Approximate values: calculated results with some random noise added.

Approximate r2SCAN predicts the partitioning energy (bulk Si₀.₅Ge₀.₅ minus bulk Ge) for Tl substituting for Ge or Si at the interface between Si₀.₅Ge₀.₅ and the Ge(001) substrate (incorporated dose: 1.55x10^14 at/cm2) (remark: the alloy is an ordered stand-in) to be about 0.2 eV.
Q: What is the approximate r2SCAN partitioning energy (bulk Si₀.₅Ge₀.₅ minus bulk Si) for substitutional As on Ge or Si sites at the Si₀.₅Ge₀.₅/Si(110) interface (incorporated dose: 1.19x10^14 at/cm2) (remark: the alloy is an ordered stand-in)? A: about -0.06 eV.
Next is an interstitial Cu atom at the Si₀.₇₅Ge₀.₂₅-on-Si(001) interface (incorporated dose: 1.69x10^14 at/cm2) (remark: the alloy is an ordered stand-in), where approximate HSE06 puts the partitioning energy (bulk Si₀.₇₅Ge₀.₂₅ minus bulk Si) at 0.1 eV.
Using approximate r2SCAN, we find that the site-energy difference ΔE (In₀.₂₅Ga₀.₇₅As interior − GaAs interior) for an interstitial copper atom at the interface of In₀.₂₅Ga₀.₇₅As grown on (001)-oriented GaAs (incorporated dose: 1.56x10^14 at/cm2) is about -0.19 eV.
In this work, the site-energy difference ΔE (Al₀.₅Ga₀.₅As interior − GaAs interior) for the Zn-on-Al or Zn-on-Ga substitutional defect at the interface of Al₀.₅Ga₀.₅As on (001) GaAs (incorporated dose: 1.56x10^14 at/cm2) at the approximate HSE06 level is about 0.12 eV.
Within the approximate HSE06 approximation, the site-energy difference ΔE (In₀.₅Ga₀.₅P interior − GaAs interior) for the Fe-on-Ga or Fe-on-In substitutional defect at the interface of In₀.₅Ga₀.₅P on (001) GaAs (incorporated dose: 1.56x10^14 at/cm2) takes the value about -0.13 eV.
The site-energy difference ΔE (In₀.₂₅Ga₀.₇₅N interior − GaN interior) for phosphorus occupying the nitrogen site at the boundary between the In₀.₂₅Ga₀.₇₅N layer and the underlying GaN(0001) (incorporated dose: 2.85x10^14 at/cm2), according to approximate HSE06, is -0.31 eV.
Evaluating the partitioning energy (bulk Si₀.₅Ge₀.₅ minus bulk Si) for substitutional Se on Ge or Si sites at the Si₀.₅Ge₀.₅/Si(110) interface (incorporated dose: 1.19x10^14 at/cm2) (remark: the alloy is an ordered stand-in) with approximate HSE06 gives -0.03 eV.
The table lists the approximate r2SCAN site-energy difference ΔE (AlN interior − GaN interior) for the Mg-on-Al or Mg-on-Ga substitutional defect at the interface of AlN on (0001) GaN (incorporated dose: 2.85x10^14 at/cm2) as about 0.1 eV.
Property: site-energy difference ΔE (Al₀.₅Ga₀.₅As interior − GaAs interior); system: the Sc-on-Al or Sc-on-Ga substitutional defect at the interface of Al₀.₅Ga₀.₅As on (001) GaAs (incorporated dose: 1.56x10^14 at/cm2); approximate HSE06 value: -0.19 eV.
At the approximate HSE06 level, the site-energy difference ΔE (In₀.₅Ga₀.₅As interior − InP interior) for the Al-on-Ga or Al-on-In substitutional defect at the interface of In₀.₅Ga₀.₅As on (001) InP (incorporated dose: 1.43x10^14 at/cm2) is about 0.1 eV.
If approximate r2SCAN is used for As substituting for Ge or Si at the interface between Si₀.₅Ge₀.₅ and the Ge(001) substrate (incorporated dose: 1.55x10^14 at/cm2) (remark: the alloy is an ordered stand-in), the resulting partitioning energy (bulk Si₀.₅Ge₀.₅ minus bulk Ge) is about -0.31 eV.
